Machine-learning estimates, not calculations

1. P63/mmc V2AlC(0001) on Pm-3m HoRh(111): ML-predicted r²SCAN+rVV10 work per unit area to separate the interface into two free surfaces 4.04 J/m^2
2. Fm-3m NaBr(100) on P4/nmm SrHCl(001): ML-predicted r²SCAN+rVV10 work per unit area to separate the interface into two free surfaces 0.52 J/m^2
3. Pm-3m FeCo (110)/I-42d CuGaTe<sub>2</sub> (110) junction: ML-predicted r²SCAN+rVV10 (remark: this method failed a lab check: work of separation) work per unit area to separate the interface into two free surfaces 1.86 J/m^2
4. Fd-3m ZrMo<sub>2</sub> (100)/Pnma Ca<sub>2</sub>Ge (001) junction: ML-predicted r²SCAN+rVV10 (remark: this method failed a lab check: work of separation) work per unit area to separate the interface into two free surfaces 2.08 J/m^2
5. P-3m1 HfTe<sub>2</sub> (0001)/I4<sub>1</sub>/a SrMoO<sub>4</sub> (101) junction: ML-predicted r²SCAN+rVV10 (remark: this method failed a lab check: work of separation) work per unit area to separate the interface into two free surfaces 0.3 J/m^2
6. P6/mmm TaB2(0001) on Cmc21 Al4CO4(110): ML-predicted r²SCAN+rVV10 (remark: this method failed a lab check: work of separation) work per unit area to separate the interface into two free surfaces 1.38 J/m^2
7. P4/mmm TaRu (101)/Pm-3m Mg<sub>3</sub>NF<sub>3</sub> (100) junction: ML-predicted r²SCAN+rVV10 (remark: this method failed a lab check: work of separation) work per unit area to separate the interface into two free surfaces 2.24 J/m^2
8. Pt<sub>3</sub>Sn (111) on a Si-terminated A15-structured Mo<sub>3</sub>Si (110) substrate: ML-predicted r²SCAN+rVV10 (remark: this method has passed no lab check, and failed one on pairs that react) reversible work per unit area to separate the interface into two free surfaces 3.34 J/m^2
9. P-6m2 WC(11-20) on R-3c Ga2O3(0001): ML-predicted r²SCAN+rVV10 (remark: this method failed a lab check: work of separation) work per unit area to separate the interface into two free surfaces 2.17 J/m^2
10. P-3m1 ZrTe<sub>2</sub> (0001)/I4<sub>1</sub>md TaAs (103) junction: ML-predicted r²SCAN+rVV10 work per unit area to separate the interface into two free surfaces 0.42 J/m^2
11. P2<sub>1</sub>3 FeSi (100)/I4/mmm Ba<sub>2</sub>ZrO<sub>4</sub> (001) junction: ML-predicted r²SCAN+rVV10 work per unit area to separate the interface into two free surfaces 1.98 J/m^2
12. P-6m2 WN (10-12)/Fd-3m LaMg<sub>2</sub> (100) junction: ML-predicted r²SCAN+rVV10 work per unit area to separate the interface into two free surfaces 3.21 J/m^2